| Formula | Space group | Functional | Shear modulus G [GPa] |
|---|---|---|---|
| CsRb2RhPbF11 | P21/c | ML-r2SCAN+rVV10 | 9.7 |
| RbLiBeH4 | P63 | ML-r2SCAN | 11.9 |